Estimates from a network trained on simulations for known or invented materials (not calculations):

formula & symmetry & functional & cohesive energy with spin-orbit coupling [eV/atom] \\
\hline
yttrium(III) telluride & P-31c & ML-r²SCAN+rVV10 & 4.72 \\
BaFeTa2N4 & Cmcm & ML-DFT-r2SCAN & 6.11 \\
RhPtZnAl & F-43m & ML-DFT-r2SCAN & 4.70 \\
Pu5Ge28Ir10Pt7 & P1 & ML-DFT-r2SCAN & 4.97 \\
Ba3Ag2Sn3 & Cmcm & ML-DFT-r2SCAN & 3.22 \\
TaTiMn2Rh2 & Pmc21 & ML-DFT-r2SCAN & 5.30 \\
SrIn4SnSe8 & R3m & ML-r²SCAN+rVV10 & 3.38 \\
Hf4Ir2Cu3 & P-3m1 & ML-DFT-r2SCAN & 5.95 \\
CuCr2Te4 & Fd-3m & ML-r²SCAN+rVV10 & 3.33 \\
Sr2YCo & Amm2 & ML-DFT-r2SCAN & 2.97 \\
Ta4NbMo & C2/m & ML-DFT-r2SCAN & 7.10 \\
ZrCu2 & P63/mmc & ML-DFT-r2SCAN & 4.61 \\
Na5LaY3CuCO8 & Imm2 & ML-DFT-r2SCAN & 5.31 \\
Ce4AuB2 & Cmcm & ML-DFT-r2SCAN & 4.81 \\
Ba4GaI3 & P2/c & ML-r²SCAN+rVV10 & 3.36 \\
NbCr6Fe2Ge2Mo3 & Cm & ML-DFT-r2SCAN & 4.28 \\